Machine-learning estimates, not calculations

When F on the O sublattice directly beside As substituting for Hf in polar orthorhombic HfO2 is calculated with ML-HSE06, the binding energy for all-neutral constituents is 3.11 eV.
We ran ML-HSE06 on the In-on-Al substitution adjacent to the Br_N substitutional defect in wurtzite AlN (P63mc) and found that its association energy for Br_N(0) + In_Al(0) → Br_N–In_Al(0) is 0.39 eV.
We ran ML-predicted HSE06 on a complex of Ca at an In site and a Cu atom at an interstitial site in bixbyite In2O3 and found that its fixed-charge binding energy (q = +1) is 1.23 eV.
We ran ML-estimated HSE06 on a titanium atom occupying a magnesium site next to a zinc atom occupying a magnesium site in rock-salt MgO (remark: shallow levels aren't counted) and found that its transition level above valence band (+3/+2) is 0.08 eV.
We ran ML-HSE06 on interstitial Cl next to interstitial H in zircon, ZrSiO4 and found that its binding energy (attraction positive) for Cl_i(0) + H_i(+1) → Cl_i–H_i(+1) is 0.47 eV.
We ran surrogate HSE06 on the first-neighbour pair formed by an empty O lattice site and interstitial Li in α-quartz SiO2 (remark: shallow levels aren't counted) and found that its energy of the 0/-1 transition below the conduction band bottom is 1.15 eV.
When Lu atom at an interstitial site [+1] in bulk 2H-WS2 is calculated with estimated r2SCAN, the activation energy for migration is 1.43 eV.
We ran estimated HSE06 on Ga on O's site next to Sr on Ti's site in anatase TiO2 (I41/amd) and found that its fixed-charge binding energy for Ga_O(+5) + Sr_Ti(-2) → Ga_O–Sr_Ti(+3) is 1.45 eV.
We ran ML-estimated HSE06 on the nearest-neighbour configuration of Ca occupying one B site and one I atom in place of a host N atom in BN (F-43m) and found that its binding energy associated with Ca_B(-1) + I_N(0) → Ca_B–I_N(-1) is 1.31 eV.
When the Ca_Ga-Ta_Ga pair in β-Ga2O3 is calculated with surrogate HSE06, the defect-pair binding energy for Ca_Ga(0) + Ta_Ga(+2) → Ca_Ga–Ta_Ga(+2) is 0.47 eV.
When one F atom in place of a host N atom directly beside substitutional Te on the N site in wurtzite GaN (P63mc) is calculated with ML-estimated HSE06, the Fermi-level-dependent binding energy at the valence band's top is -0.74 eV.
When the 1NN complex of one Hf atom in place of a host W atom with one Fe atom in an interstitial position in 2H-WSe2 (P63/mmc) is calculated with ML-estimated HSE06, the binding energy (positive if they attract) (Hf_W(-1) + Fe_i(+1) → Hf_W–Fe_i(0)) is 1.58 eV.
When a complex of Fe substituting for Al and Ge at an Al site in α-Al2O3 is calculated with ML-predicted HSE06 (remark: shallow levels aren't counted), the energy of the +1/0 transition below the conduction band bottom is 4.46 eV.
We ran surrogate HSE06 on a nearest-neighbor pair of sodium on the carbon site and aluminum substituting for silicon in zinc-blende SiC and found that its charge-conserving binding energy for Al_Si(-1) + Na_C(-1) → Al_Si–Na_C(-2) is -0.09 eV.
We ran ML-predicted HSE06 on interstitial Fe with charge +1 in YF3 (Pnma) (orthorhombic) and found that its migration barrier is 1.08 eV.
We ran ML-predicted HSE06 on Be substituting for Zr and one Ga atom in place of a host Hf atom on neighbouring sites in Hf0.5Zr0.5O2 in hafnia's polar orthorhombic form, with Hf and Zr in alternate (001) planes (remark: shallow levels aren't counted) and found that its +1/0 ionization level above the VBM is 0.93 eV.
When the C_i defect adjacent to one Ga atom in place of a host O atom in sinoite (Si2N2O) is calculated with estimated HSE06 (remark: shallow levels aren't counted), the ε(0/-1) referenced to the valence band edge is 3.43 eV.
When the 1NN complex of the Al_Ge substitutional defect with a single C atom replacing Si in zinc-blende SiGe (F-43m) (an ordered alloy) is calculated with ML-estimated HSE06, the binding energy (positive if they attract) (Al_Ge(-1) + C_Si(0) → Al_Ge–C_Si(-1)) is 0.38 eV.
When the Y_Si–V_Si complex in charge state 0 in Si (diamond-cubic) is calculated with ML-predicted r2SCAN, the diffusion barrier is 2.68 eV.
We ran surrogate r2SCAN on Ba_int [+2] in Si3N4 (P63/m) (β-phase) and found that its long-range migration barrier is 0.22 eV.
We ran ML-r2SCAN on As_Zr bound to a nearest-neighbour Zr vacancy, q = -3 in ZrO2 (monoclinic) and found that its kinetic barrier to long-range diffusion is 3.9 eV.
We ran surrogate HSE06 on the Al_Ga-F_As pair in ZB GaAs (remark: shallow levels aren't counted) and found that its position of the 0/-2 level above the VBM is 1.28 eV.
We ran estimated HSE06 on I on the O sublattice adjacent to Nb at a site normally held by Ge in alpha-quartz GeO2 (P3121) (remark: shallow levels aren't counted) and found that its transition level for +3/+2 relative to the VBM is 0.34 eV.
When Be on Ge's site next to Ga on Ge's site in germanium is calculated with ML-estimated HSE06, the binding energy, neutral complex from neutral partners is -0.23 eV.